Estimates for ideal, clean interfaces

estimated r2SCAN+rVV10 predicts that a Pt(001)/Sr-ended SrZrO$_{3}$(010) stack (remark: this method failed a lab check: a work of adhesion's change between two substrates) has a separation work of 1.5 J m-2. estimated r2SCAN+rVV10 predicts that cubic Na(111) on top of cubic Sr$_{3}$SnO(100) has an ideal work of separation (W$_{sep}$) of 0.8 J m-2. estimated r2SCAN+rVV10 predicts that cubic HfIr$_{3}$(111) on top of trigonal IrGe$_{4}$(0001) has an ideal work of separation (W$_{sep}$) of 3.6 J m-2. estimated r2SCAN+rVV10 predicts that tetragonal SnO$_{2}$(100) on top of cubic InSb(110) has an ideal work of separation (W$_{sep}$) of 0.9 J m-2. estimated r2SCAN+rVV10 gives P-4m2 InGaSb2(100) [zincblende (110)] on P-4m2 AlInP2(112) [zincblende (110)] an ideal work of separation (W$_{sep}$) of 0.7 J m-2. estimated r2SCAN+rVV10 predicts that P63/mmc Cr2AlC(0001) on C2/m Ca3V2O8(100) (remark: this method failed a lab check: work of separation) has an ideal work of separation (W$_{sep}$) of 1.4 J m-2. estimated r2SCAN+rVV10 predicts that hexagonal ThNi$_{2}$(0001) on top of W(110) [Pm$\bar{3}$n] has an ideal work of separation (W$_{sep}$) of 5.2 J m-2. estimated r2SCAN+rVV10 gives cubic HfIr$_{3}$(110) on top of hexagonal Nb$_{2}$GaC(0001) an ideal work of separation (W$_{sep}$) of 6.3 J m-2.